crystal & functional & remark & electron barrier [eV] \\
\hline
TiN(110)/ML ZrS3 & ML-r²SCAN+rVV10 with HSE06 band edges & this method failed a lab check & 0.20 \\
AuIn2(111)/ML HfSe2 & ML-r²SCAN+rVV10 with HSE06 band edges & this method failed a lab check & 0.21 \\
NiSi2(110)/ML α-In2Se3 (tetrahedral In down) & ML-r²SCAN+rVV10 with HSE06 band edges & this method failed a lab check & 0.57 \\
monolayer WSe2 on Ti3C2Cl2 & ML-r²SCAN+rVV10 with HSE06 band edges & this method failed a lab check & 1.14 \\